Machine-learning estimates, not calculations

Within surrogate r2SCAN+rVV10, argon (100)/silica (001) (I-42d) is found to have a W_sep of 0.13 J/m^2. hafnium monosilicide (210)/chrome carbide (001) was studied in surrogate r2SCAN+rVV10, where its W_sep equals 3.73 J/m^2. Within surrogate r2SCAN+rVV10, cubic lanthanum (111)/hexagonal niobium nitride (10-10) is found to have a W_sep of 2.96 J/m^2. Within surrogate r2SCAN+rVV10, Sn-terminated titanium tin carbide (0001) covered by cobalt aluminide (110) (remark: this method has passed no lab check, and failed one on pairs that react) is found to have a W_sep of 2.68 J/m^2. trivanadium silicide (100)/Ti3B4 (001) was studied in surrogate r2SCAN+rVV10, where its W_sep equals 3.5 J/m^2. Within surrogate r2SCAN+rVV10, Cu2SiSe3 (010)/copper niobium sulfide (110) is found to have a W_sep of 0.74 J/m^2. Within surrogate r2SCAN+rVV10, Zr3Si (110)/Nb2AlC (0001) is found to have a W_sep of 4.32 J/m^2. Within surrogate r2SCAN+rVV10, hafnium nitride (100)/silver gallium sulfide (110) (remark: this method failed a lab check: work of separation) is found to have a W_sep of 1.66 J/m^2. Within surrogate r2SCAN+rVV10, indium niobate (010)/CaGe2O5 (010) is found to have a W_sep of 1.12 J/m^2. chromium monoboride (010)/titanium aluminide (101) was studied in surrogate r2SCAN+rVV10, where its W_sep equals 4.8 J/m^2. Sc5Ge3 (0001)/iron palladium (001) was studied in surrogate r2SCAN+rVV10, where its W_sep equals 3.34 J/m^2. palladium (100)/scandium trialuminide (110) was studied in surrogate r2SCAN+rVV10, where its W_sep equals 4.78 J/m^2. P-3m1 Ti2O(0001) on P63/mmc Ru(10-11) was studied in surrogate r2SCAN+rVV10, where its W_sep equals 6.47 J/m^2. diyttrium carbide (10-14)/Zr5Te4 (100) was studied in surrogate r2SCAN+rVV10, where its W_sep equals 0.96 J/m^2. titanium dioxide (110) (P42/mnm)/Sr4As2O (110) was studied in surrogate r2SCAN+rVV10, where its W_sep equals 1.02 J/m^2. hafnium nitride (100)/Ti2GaC (10-10) was studied in surrogate r2SCAN+rVV10, where its W_sep equals 3.09 J/m^2. Within surrogate r2SCAN+rVV10, R-3c Zr3O(11-23) on Pm-3m SrTl(110) is found to have a W_sep of 1.97 J/m^2. Ni2In3 (01-11)/trinickel phosphide (100) was studied in surrogate r2SCAN+rVV10, where its W_sep equals 2.7 J/m^2. Within surrogate r2SCAN+rVV10, molybdenum dioxide (100) covered by rhenium (0001) (remark: this method has passed no lab check, and failed one on pairs that react) is found to have a W_sep of 2.13 J/m^2. Within surrogate r2SCAN+rVV10, P4/mmm TiAl(101) on Cmcm YGe(111) is found to have a W_sep of 2.4 J/m^2. Within surrogate r2SCAN+rVV10, Pd2B (101)/tungsten carbide (10-10) is found to have a W_sep of 3.14 J/m^2. VTc (110)/arsenic triselenide (010) was studied in surrogate r2SCAN+rVV10 (remark: this method failed a lab check: work of separation), where its W_sep equals 2.41 J/m^2. Within surrogate r2SCAN+rVV10, Pm-3m PdCu3(100) on Cmc21 Ca3Ti2O7(110) (remark: this method failed a lab check: work of separation) is found to have a W_sep of 1.06 J/m^2. Pm-3m YPd3(111) on Cmcm TiSi2(010) was studied in surrogate r2SCAN+rVV10, where its W_sep equals 3.29 J/m^2.